Approximate values from a learned model (not simulated directly):

With an ML model of a dielectric-dependent hybrid with spin–orbit coupling, we obtain for the junction between Ba<sub>0.5</sub>Sr<sub>0.5</sub>ZrO<sub>3</sub> and PbSnO<sub>3</sub>, coherently strained to (001)-oriented PbZrO<sub>3</sub> (remark: this method failed a lab check) a ΔE<sub>v</sub> (Ba<sub>0.5</sub>Sr<sub>0.5</sub>ZrO<sub>3</sub> relative to PbSnO<sub>3</sub>) of -0.89 eV. With an ML model of a dielectric-dependent hybrid with spin–orbit coupling, we obtain for the junction between PbTiO<sub>3</sub> and Sr<sub>0.5</sub>Pb<sub>0.5</sub>TiO<sub>3</sub>, coherently strained to (001)-oriented Ba<sub>0.5</sub>Pb<sub>0.5</sub>SnO<sub>3</sub> (remark: this method failed a lab check) a ΔE<sub>v</sub> (PbTiO<sub>3</sub> relative to Sr<sub>0.5</sub>Pb<sub>0.5</sub>TiO<sub>3</sub>) of 0.16 eV. With an ML model of a dielectric-dependent hybrid with spin–orbit coupling, we obtain for the junction between Ba<sub>0.5</sub>Pb<sub>0.5</sub>TiO<sub>3</sub> and Ba<sub>0.5</sub>Ca<sub>0.5</sub>Hf<sub>0.25</sub>Ti<sub>0.75</sub>O<sub>3</sub>, coherently strained to (001)-oriented K<sub>0.5</sub>Ag<sub>0.5</sub>NbO<sub>3</sub> (remark: this method failed a lab check) a ΔE<sub>v</sub> (Ba<sub>0.5</sub>Pb<sub>0.5</sub>TiO<sub>3</sub> relative to Ba<sub>0.5</sub>Ca<sub>0.5</sub>Hf<sub>0.25</sub>Ti<sub>0.75</sub>O<sub>3</sub>) of 0.97 eV. Calculations on the junction between PbSnO<sub>3</sub> and LaScO<sub>3</sub>, coherently strained to (001)-oriented BaSnO<sub>3</sub> with an ML model of a dielectric-dependent hybrid with spin–orbit coupling (remark: this method failed a lab check) yield a ΔE<sub>v</sub> (PbSnO<sub>3</sub> relative to LaScO<sub>3</sub>) of 0.49 eV. With an ML model of a dielectric-dependent hybrid with spin–orbit coupling, we obtain for the junction between LaSc<sub>0.25</sub>In<sub>0.75</sub>O<sub>3</sub> and LaScO<sub>3</sub>, coherently strained to (001)-oriented KTaO<sub>3</sub> (remark: this method failed a lab check) a ΔE<sub>v</sub> (LaSc<sub>0.25</sub>In<sub>0.75</sub>O<sub>3</sub> relative to LaScO<sub>3</sub>) of 0.14 eV. With an ML model of a dielectric-dependent hybrid with spin–orbit coupling, we obtain for the junction between AgTaO<sub>3</sub> and LaAl<sub>0.5</sub>Sc<sub>0.5</sub>O<sub>3</sub>, coherently strained to (001)-oriented SrTiO<sub>3</sub> (remark: this method failed a lab check) a ΔE<sub>v</sub> (AgTaO<sub>3</sub> relative to LaAl<sub>0.5</sub>Sc<sub>0.5</sub>O<sub>3</sub>) of 0.78 eV. With an ML model of a dielectric-dependent hybrid with spin–orbit coupling, we obtain for the junction between YGaO<sub>3</sub> and BiGa<sub>0.75</sub>In<sub>0.25</sub>O<sub>3</sub>, coherently strained to (001)-oriented SrTiO<sub>3</sub> (remark: this method failed a lab check) a ΔE<sub>v</sub> (YGaO<sub>3</sub> relative to BiGa<sub>0.75</sub>In<sub>0.25</sub>O<sub>3</sub>) of -1.11 eV. Calculations on the junction between BiAlO<sub>3</sub> and Ca<sub>0.5</sub>Pb<sub>0.5</sub>SnO<sub>3</sub>, coherently strained to (001)-oriented SrTiO<sub>3</sub> with an ML model of a dielectric-dependent hybrid with spin–orbit coupling (remark: this method failed a lab check) yield a ΔE<sub>v</sub> (BiAlO<sub>3</sub> relative to Ca<sub>0.5</sub>Pb<sub>0.5</sub>SnO<sub>3</sub>) of -0.27 eV. With an ML model of a dielectric-dependent hybrid with spin–orbit coupling, we obtain for the junction between BaTiO<sub>3</sub> and NaTa<sub>0.5</sub>Nb<sub>0.5</sub>O<sub>3</sub>, coherently strained to (001)-oriented NaTa<sub>0.5</sub>Nb<sub>0.5</sub>O<sub>3</sub> (remark: this method failed a lab check) a ΔE<sub>v</sub> (BaTiO<sub>3</sub> relative to NaTa<sub>0.5</sub>Nb<sub>0.5</sub>O<sub>3</sub>) of 0.59 eV. Calculations on the junction between SrZr<sub>0.25</sub>Ti<sub>0.75</sub>O<sub>3</sub> and SrHfO<sub>3</sub>, coherently strained to (001)-oriented YScO<sub>3</sub> with an ML model of a dielectric-dependent hybrid with spin–orbit coupling (remark: this method failed a lab check) yield a ΔE<sub>v</sub> (SrZr<sub>0.25</sub>Ti<sub>0.75</sub>O<sub>3</sub> relative to SrHfO<sub>3</sub>) of 0.53 eV. With an ML model of a dielectric-dependent hybrid with spin–orbit coupling, we obtain for the junction between β-Al<sub>0.25</sub>In<sub>0.25</sub>Ga<sub>1.5</sub>O<sub>3</sub> and β-Al<sub>0.5</sub>Ga<sub>1.5</sub>O<sub>3</sub>, coherently strained to (010)-oriented β-Al<sub>1.25</sub>Ga<sub>0.75</sub>O<sub>3</sub> (remark: this method failed a lab check) a ΔE<sub>v</sub> (β-Al<sub>0.25</sub>In<sub>0.25</sub>Ga<sub>1.5</sub>O<sub>3</sub> relative to β-Al<sub>0.5</sub>Ga<sub>1.5</sub>O<sub>3</sub>) of 0.00 eV. With an ML model of a dielectric-dependent hybrid with spin–orbit coupling, we obtain for PbSnO3/KTaO3 on SrZrO3(001) (remark: this method failed a lab check) a ΔE<sub>v</sub> (PbSnO<sub>3</sub> relative to KTaO<sub>3</sub>) of 0.38 eV. With an ML model of a dielectric-dependent hybrid with spin–orbit coupling, we obtain for the junction between SrHf<sub>0.75</sub>Ti<sub>0.25</sub>O<sub>3</sub> and KTaO<sub>3</sub>, coherently strained to (001)-oriented Sr<sub>0.5</sub>Pb<sub>0.5</sub>Hf<sub>0.75</sub>Sn<sub>0.25</sub>O<sub>3</sub> (remark: this method failed a lab check) a ΔE<sub>v</sub> (SrHf<sub>0.75</sub>Ti<sub>0.25</sub>O<sub>3</sub> relative to KTaO<sub>3</sub>) of -0.29 eV. Calculations on the junction between NaTaO<sub>3</sub> and NaSbO<sub>3</sub>, coherently strained to (001)-oriented Sr<sub>0.5</sub>Ca<sub>0.5</sub>ZrO<sub>3</sub> with an ML model of a dielectric-dependent hybrid with spin–orbit coupling (remark: this method failed a lab check) yield a ΔE<sub>v</sub> (NaTaO<sub>3</sub> relative to NaSbO<sub>3</sub>) of 0.40 eV. With an ML model of a dielectric-dependent hybrid with spin–orbit coupling, we obtain for the junction between β-Al<sub>0.5</sub>Ga<sub>1.5</sub>O<sub>3</sub> and β-Al<sub>1.25</sub>Ga<sub>0.75</sub>O<sub>3</sub>, coherently strained to (001)-oriented β-AlIn<sub>0.5</sub>Ga<sub>0.5</sub>O<sub>3</sub> (remark: this method failed a lab check) a ΔE<sub>v</sub> (β-Al<sub>0.5</sub>Ga<sub>1.5</sub>O<sub>3</sub> relative to β-Al<sub>1.25</sub>Ga<sub>0.75</sub>O<sub>3</sub>) of 0.23 eV. Calculations on the junction between Ca<sub>0.5</sub>Pb<sub>0.5</sub>HfSe<sub>3</sub> and SrTiO<sub>3</sub>, coherently strained to (001)-oriented BaTiO<sub>3</sub> with an ML model of a dielectric-dependent hybrid with spin–orbit coupling (remark: this method failed a lab check) yield a ΔE<sub>v</sub> (Ca<sub>0.5</sub>Pb<sub>0.5</sub>HfSe<sub>3</sub> relative to SrTiO<sub>3</sub>) of 0.45 eV. Calculations on the junction between La<sub>0.5</sub>Bi<sub>0.5</sub>Sc<sub>0.5</sub>Y<sub>0.5</sub>O<sub>3</sub> and Sr<sub>0.5</sub>Pb<sub>0.5</sub>SnO<sub>3</sub>, coherently strained to (001)-oriented BaHf<sub>0.25</sub>Ti<sub>0.75</sub>O<sub>3</sub> with an ML model of a dielectric-dependent hybrid with spin–orbit coupling (remark: this method failed a lab check) yield a ΔE<sub>v</sub> (La<sub>0.5</sub>Bi<sub>0.5</sub>Sc<sub>0.5</sub>Y<sub>0.5</sub>O<sub>3</sub> relative to Sr<sub>0.5</sub>Pb<sub>0.5</sub>SnO<sub>3</sub>) of 0.46 eV. Calculations on the junction between BaZrO<sub>3</sub> and Sr<sub>0.5</sub>Pb<sub>0.5</sub>Zr<sub>0.75</sub>Ti<sub>0.25</sub>O<sub>3</sub>, coherently strained to (001)-oriented BaTiO<sub>3</sub> with an ML model of a dielectric-dependent hybrid with spin–orbit coupling (remark: this method failed a lab check) yield a ΔE<sub>v</sub> (BaZrO<sub>3</sub> relative to Sr<sub>0.5</sub>Pb<sub>0.5</sub>Zr<sub>0.75</sub>Ti<sub>0.25</sub>O<sub>3</sub>) of -1.28 eV. With an ML model of a dielectric-dependent hybrid with spin–orbit coupling, we obtain for the junction between SrZrO<sub>3</sub> and SrHf<sub>0.5</sub>Sn<sub>0.5</sub>O<sub>3</sub>, coherently strained to (001)-oriented Ba<sub>0.5</sub>Pb<sub>0.5</sub>Zr<sub>0.5</sub>Sn<sub>0.5</sub>O<sub>3</sub> (remark: this method failed a lab check) a ΔE<sub>v</sub> (SrZrO<sub>3</sub> relative to SrHf<sub>0.5</sub>Sn<sub>0.5</sub>O<sub>3</sub>) of 0.13 eV. With an ML model of a dielectric-dependent hybrid with spin–orbit coupling, we obtain for the junction between Ba<sub>0.5</sub>Sr<sub>0.5</sub>Zr<sub>0.5</sub>Hf<sub>0.5</sub>O<sub>3</sub> and BaZr<sub>0.25</sub>Ti<sub>0.75</sub>O<sub>3</sub>, coherently strained to (001)-oriented LaScO<sub>3</sub> (remark: this method failed a lab check) a ΔE<sub>v</sub> (Ba<sub>0.5</sub>Sr<sub>0.5</sub>Zr<sub>0.5</sub>Hf<sub>0.5</sub>O<sub>3</sub> relative to BaZr<sub>0.25</sub>Ti<sub>0.75</sub>O<sub>3</sub>) of -0.59 eV. Calculations on La0.5Y0.5LuO3/Ba0.5Ca0.5Zr0.25Hf0.75O3 on BiInO3(001) with an ML model of a dielectric-dependent hybrid with spin–orbit coupling (remark: this method failed a lab check) yield a ΔE<sub>v</sub> (La<sub>0.5</sub>Y<sub>0.5</sub>LuO<sub>3</sub> relative to Ba<sub>0.5</sub>Ca<sub>0.5</sub>Zr<sub>0.25</sub>Hf<sub>0.75</sub>O<sub>3</sub>) of 0.93 eV. Calculations on PbZrO3/SrHf0.5Ti0.5O3 on PrScO3(001) with an ML model of a dielectric-dependent hybrid with spin–orbit coupling (remark: this method failed a lab check) yield a ΔE<sub>v</sub> (PbZrO<sub>3</sub> relative to SrHf<sub>0.5</sub>Ti<sub>0.5</sub>O<sub>3</sub>) of 1.04 eV. With an ML model of a dielectric-dependent hybrid with spin–orbit coupling, we obtain for the junction between KNbO<sub>3</sub> and AgNbO<sub>3</sub>, coherently strained to (001)-oriented LSAT (remark: this method failed a lab check) a ΔE<sub>v</sub> (KNbO<sub>3</sub> relative to AgNbO<sub>3</sub>) of -1.02 eV. Calculations on the junction between SrSn<sub>0.25</sub>Ti<sub>0.75</sub>O<sub>3</sub> and PbTi<sub>0.25</sub>Ge<sub>0.75</sub>O<sub>3</sub>, coherently strained to (001)-oriented KTaO<sub>3</sub> with an ML model of a dielectric-dependent hybrid with spin–orbit coupling (remark: this method failed a lab check) yield a ΔE<sub>v</sub> (SrSn<sub>0.25</sub>Ti<sub>0.75</sub>O<sub>3</sub> relative to PbTi<sub>0.25</sub>Ge<sub>0.75</sub>O<sub>3</sub>) of -0.98 eV.